# Output of a DFT surrogate for possibly hypothetical materials

According to ML-r2SCAN+rVV10, 75.7SiO2-8.1Nb2O5-10.8ZrO2-5.4TiO2 glass (mol%) (remark: a learned potential made the glass) has a formation energy of -3.0 eV/atom.
According to ML-r2SCAN+U, TlCoIrCl6 in C2 has a hole mass of 3.1 m_e.